Estimates, from a fitted model

# ML-estimated atomic volume [Å³]
Rb2BTlF6: 18.3
RhSrO3: 12.1
Tb2SiSO4: 14.1
La4C2I5: 33
Co4Ag3Os2O12: 11.6
cubic InTb3C (Pm-3m): 24
BeKCl3: 25
NiZr3C4: 11.9
KBr0.98Cl0.02: 36
SnV4Se4S4: 19.4
LiSb: 22
K5Zn4H4C5S17N: 22
Ir5Al5.25Sn0.75: 14.2
Hf5H4N2O: 10.5
Ag2CdGeSe4: 26
Hg6Se2Br5: 30
KHoCaSi4O11: 14.1
RhSnS3: 19.6
GaSb2Ge2BrCl4: 30
RuGdO4: 12.2
NiLaCa7Ge3H8: 17.7
K3Ca3AlAs4 (P63mc): 29
Ga2Fe5P: 12.4
Mn3SbAsS3: 19.6